# Approximate values from a learned model (not calculations)

- amorphous S89Ta11 oxide: ML-r2SCAN (remark: a learned potential made the glass) formation energy -2.05 eV/atom
- a-Se0.38Ge0.31Ga0.31: ML-r2SCAN+D3 (remark: a learned potential made the glass) formation energy -0.32 eV/atom